Surrogate-model predictions for materials that may not exist.

Formula  Method  Remark  Result
a-Al2O3–SrO–La2O3 (42.9 mol% Al2O3, 41.3 mol% SrO, 15.9 mol% La2O3)  ML-DFT-HSE06  a learned potential made the glass  estimated electronic gap counting tail states 4.97 eV
a-Al2O3–Ta2O5–TiO2–SiO2 (49.6 mol% Al2O3, 24.3 mol% Ta2O5, 17.4 mol% TiO2, 8.7 mol% SiO2)  ML-DFT-HSE06  a learned potential made the glass  estimated electronic gap counting tail states 4.60 eV
amorphous As19Ga5Te67Se9  ML-r2SCAN+D3  a learned potential made the glass  estimated band gap excluding tail states 0.97 eV
a-MgO–SiO2–WO3 (67 mol% MgO, 27 mol% SiO2, 6 mol% WO3)  ML-DFT-r2SCAN  a learned potential made the glass  estimated electronic gap counting tail states 3.78 eV
amorphous Al54Ta46 oxynitride with 11% N  ML-DFT-r2SCAN  a learned potential made the glass  estimated electronic gap counting tail states 3.17 eV
amorphous Si52Ta48 oxide  ML-DFT-r2SCAN  a learned potential made the glass  estimated electronic gap counting tail states 4.00 eV
a-Si0.61Mg0.39O0.91N0.47  ML-DFT-HSE06  a learned potential made the glass  estimated electronic gap counting tail states 4.25 eV
a-Ge33Sb28S39 (at.%)  ML-DFT-HSE06  a learned potential made the glass  estimated band gap excluding tail states 1.60 eV